Estimates for ideal, clean interfaces

| crystal | theory | remark | ideal work of separation [J m⁻²] |
|---|---|---|---|
| cubic KMgF3(100)/orthorhombic Sr2Nb2O7(010) stack | ML-estimated r2SCAN+rVV10 | - | 1 |
| bcc Ta(110)/hexagonal WC(10-11) stack | ML-estimated r2SCAN+rVV10 | - | 5.53 |
| I4/mcm W2B(211) on Pm-3m Pd3Sn(100) | ML-estimated r2SCAN+rVV10 | - | 4.33 |
| cubic SiGe(110)/orthorhombic P(010) stack | ML-estimated r2SCAN+rVV10 | - | 0.57 |
| rhombohedral RbSmO2(0001)/c-BN(110) stack | ML-estimated r2SCAN+rVV10 | - | 0.43 |
| pyrite-type RuTe2(100)/half-Heusler YNiSb(100) stack | ML-estimated r2SCAN+rVV10 | - | 1.61 |
| hexagonal Si3N4(10-10)/trigonal SrMg2Bi2(10-11) stack | ML-estimated r2SCAN+rVV10 | - | 1.74 |
| TiAl(101) on PdCoO2(01−11) (delafossite structure) | ML-estimated r2SCAN+rVV10 | this method has passed no lab check, and failed one on pairs that react | 4.59 |
| P4/mmm FePt(101) on P6/mmm NbAu2(10-10) | ML-estimated r2SCAN+rVV10 | - | 5.09 |
| orthorhombic SrSn(111)/tetragonal ZnSiAs2(110) stack | ML-estimated r2SCAN+rVV10 | this method failed a lab check: work of separation | 1.23 |
| fcc Pt(110)/trigonal Pd3P2S8(0001) stack | ML-estimated r2SCAN+rVV10 | this method failed a lab check: work of separation | 1.05 |
| Pm-3m PrHg(100) on P6/mmm NbB2(0001) | ML-estimated r2SCAN+rVV10 | - | 3.82 |